These calculated values have been blurred a little, so none is exact

formula; symmetry; case; functional; remark; result
wurtzite GaN; P63mc; Be at a site normally held by Ga and the Li_i defect on neighbouring sites; approximate HSE06; -; complex binding energy with E_F at the conduction band's bottom 1.03 eV
monoclinic HfO2; P21/c; substitutional carbon on the oxygen sublattice beside a Ba_Hf substitution; approximate HSE06; "Ba_Hf–C_O(-2) has rearranged away from the named sites; the host may rearrange around Ba_Hf–C_O(-2)"; binding energy associated with Ba_Hf(-2) + C_O(0) → Ba_Hf–C_O(-2) 2.66 eV